Estimated by a model fitted to DFT

At the estimated DFT-HSE06 level, a defect pair of substitutional Sn on the C site and substitutional Be on the Si site (Sn$_{C}$–Be$_{Si}$) in 4H-silicon carbide shows a pairing energy (Be$_{Si}^{0}$ + Sn$_{C}^{1+}$ -> (Be$_{Si}$-Sn$_{C}$)$^{1+}$, energy cost of separating the pair) of 3.35 eV.
According to surrogate DFT-HSE06, Te on O's site next to interstitial Hf in monoclinic HfO2 in P21/c (remark: shallow levels aren't counted) has an E(8+/6+) - E$_{VBM}$ of 0.59 eV.
According to ML-predicted DFT-HSE06, B on Al's site next to La on Al's site in wurtzite AlN in P63mc has a pairing energy (B$_{Al}^{0}$ + La$_{Al}^{0}$ -> (B$_{Al}$-La$_{Al}$)$^{0}$, energy cost of separating the pair) of 0.59 eV.
At the ML-estimated DFT-HSE06 level, a defect pair of interstitial Be and an Ag substitutional (Be$_{i}$–Ag$_{Si}$) in diamond cubic silicon in No. 227 shows a pairing energy (Ag$_{Si}^{0}$ + Be$_{i}^{0}$ -> (Ag$_{Si}$-Be$_{i}$)$^{0}$, energy cost of separating the pair) of 1.58 eV.